Predictions of a model fitted to DFT for materials that may not exist.

single-layer Sb<sub>2</sub>Te<sub>3</sub>/V(110) interface by ML-r2SCAN+rVV10 with HSE06 band edges (remark: this method failed a lab check) → electron barrier -0.18 eV
Au<sub>6</sub>UVS<sub>8</sub> (space group P-4m2, no. 115) by ML-DFT (r2SCAN) → electron effective mass 5.1 electron masses